Estimates, from a fitted model

Table. ML-estimated hardness [GPa].
Ni2Sn0.21Ti2.79 = 9
Ta1.34Mn1.66 = 11
Ga4Co2O = 5.7
Nb9Zr7C16 = 27
ErMg6Co4AgGe7 = 5.9
Co3.19Pd1.81Zn8 = 4.7
NbCu = 3.6
Ag2ZnGeS2Se2 = 2.2
La4As = 1.4
Rh0.978Ru0.026Ni0.0001Pt0.0059Fe0.006As = 7.3
LiDyGe = 4.2
Ni0.8Pd0.2 = 1.3
TaC0.846O0.094 = 22
PIr = 11
La5B2O6 = 8
Ce2SiGe = 4.3
CrAg2(TaS3)2 = 2.5
SeCl6 = 0.64
Tl0.93Au0.07 = 0.41
TiTaMoVW = 5.7
AgSi4Au = 5.5
Ta0.2Zr0.8C = 27
ZrGaPdRu = 6.6
InAgGe = 2.3
Nb2Co3Si = 16
Ti5Al1.98Ge1.02 [P63/mcm] = 9
K2BaSnSe2S2 = 1.3
Mn2.95Ga0.7Si0.3 = 6.6
Nb0.6P2.4 = 9
CeO6 = 3.0
Ho2Sn2S7 = 3.5
CeAs2Yb3 = 2.7